bismuth selenide (Bi2Se3) [#12], Sn incorporated on the Se sublattice, Δμ at the growth limit of lowest defect ΔHf / ML-r2SCAN+rVV10 with HSE06 band edges (remark: further charges may be stable) / formation energy with Fermi level in mid gap 1.20 eV
NaCu2NbS4 [#40], Nb on the Cu site, Δμ at the growth limit of lowest defect ΔHf / ML-r2SCAN with HSE06 band edges (remark: further charges may be stable) / formation energy with Fermi level in mid gap 2.97 eV
yttrium oxide (Y2O3) [#206], Zr incorporated on the Y sublattice, Δμ at the growth limit of lowest defect ΔHf / ML-r2SCAN with HSE06 band edges (remark: further charges may be stable) / formation energy with Fermi level in mid gap -1.46 eV
tin sesquioxide (Sn2O3) [#148], F incorporated on the O sublattice, Δμ at the growth limit of lowest defect ΔHf / ML-r2SCAN+rVV10 with HSE06 band edges (remark: further charges may be stable) / formation energy with Fermi level in mid gap 1.08 eV
magnesium orthostannate (Mg2SnO4) [#62], Sn on the Mg site, Δμ at the growth limit of lowest defect ΔHf / ML-r2SCAN with HSE06 band edges (remark: further charges may be stable) / formation energy with Fermi level in mid gap -0.59 eV
Ba2TaInMo2O12 [Fm-3m], Ba on In's site, in the growth that favours it most / ML-r2SCAN with HSE06 band edges (remark: further charges may be stable) / formation energy with Fermi level in mid gap 2.76 eV
strontium cyanamide (SrCN2) [#166], Li incorporated on the Sr sublattice, Δμ at the growth limit of lowest defect ΔHf / ML-r2SCAN with HSE06 band edges (remark: further charges may be stable) / formation energy with Fermi level in mid gap 2.00 eV
Cu2HgSnTeSe3 [#8], Pr incorporated on the Hg sublattice, Δμ at the growth limit of lowest defect ΔHf / ML-r2SCAN+rVV10 with HSE06 band edges (remark: further charges may be stable) / formation energy with Fermi level in mid gap 1.43 eV
BaAgCuSiTe4 [#82], missing Si atom, Δμ at the growth limit of lowest defect ΔHf / ML-r2SCAN with HSE06 band edges (remark: further charges may be stable) / formation energy with Fermi level in mid gap 1.40 eV
strontium orthogermanate (Sr2GeO4) [#14], native O interstitial, Δμ at the growth limit of lowest defect ΔHf / ML-r2SCAN with HSE06 band edges (remark: further charges may be stable) / formation energy with Fermi level in mid gap 1.98 eV
LiInSe2 [P-4m2], Se on Li's site, in the growth that favours it most / ML-r2SCAN with HSE06 band edges (remark: further charges may be stable) / formation energy with Fermi level in mid gap 1.32 eV
MgGa2SiN4 [#121], Co incorporated on the Mg sublattice, Δμ at the growth limit of lowest defect ΔHf / ML-r2SCAN with HSE06 band edges (remark: further charges may be stable) / formation energy with Fermi level in mid gap 1.14 eV
EuSbO2I [Cmcm], C on Sb's site / an ML model of the study of a defect (r2SCAN, against HSE06's band edges) (remark: further charges may be stable) / defect's formation energy in mid-gap, under the growth that favours it 2.57 eV
InCO3 [#162], F incorporated on the O sublattice, Δμ at the growth limit of lowest defect ΔHf / ML-r2SCAN with HSE06 band edges (remark: further charges may be stable) / formation energy with Fermi level in mid gap 0.92 eV
Sr3Ta6Si4O26 [#189], Fe incorporated on the Ta sublattice, Δμ at the growth limit of lowest defect ΔHf / ML-r2SCAN with HSE06 band edges (remark: further charges may be stable) / formation energy with Fermi level in mid gap 1.38 eV
C8H12N2NiO4S [#26], native C interstitial, Δμ at the growth limit of lowest defect ΔHf / ML-r2SCAN with HSE06 band edges (remark: further charges may be stable) / formation energy with Fermi level in mid gap 4.12 eV
ScAlTiO5 [#8], H interstitial, Δμ at the growth limit of lowest defect ΔHf / ML-r2SCAN with HSE06 band edges (remark: further charges may be stable) / formation energy with Fermi level in mid gap 0.06 eV
cadmium sulfate (CdSO4) [#63], Mg incorporated on the S sublattice, Δμ at the growth limit of lowest defect ΔHf / ML-r2SCAN with HSE06 band edges (remark: further charges may be stable) / formation energy with Fermi level in mid gap 4.21 eV
Ca4Y2MnW2O14 [#2], W on the Y site, Δμ at the growth limit of lowest defect ΔHf / ML-r2SCAN with HSE06 band edges (remark: further charges may be stable) / formation energy with Fermi level in mid gap 0.16 eV
CaMgGe2Se6 [C2/c], Ge on Mg's site, in the growth that favours it most / ML-r2SCAN with HSE06 band edges (remark: further charges may be stable) / formation energy with Fermi level in mid gap 0.34 eV
PbZrO4 [#88], H interstitial / an ML model of the study of a defect (r2SCAN+rVV10, against HSE06's band edges) (remark: further charges may be stable) / defect's formation energy in mid-gap, under the growth that favours it 0.10 eV
Gd3InO6 [Cmc21], interstitial Gd, in the growth that favours it most / ML-r2SCAN with HSE06 band edges (remark: further charges may be stable) / formation energy with Fermi level in mid gap 2.61 eV
NaP·2H2O [#14], native H interstitial, Δμ at the growth limit of lowest defect ΔHf / ML-r2SCAN+rVV10 with HSE06 band edges (remark: further charges may be stable) / formation energy with Fermi level in mid gap 1.40 eV
Sr3Hf2O7 [#20], native O interstitial, Δμ at the growth limit of lowest defect ΔHf / ML-r2SCAN with HSE06 band edges (remark: further charges may be stable) / formation energy with Fermi level in mid gap 0.73 eV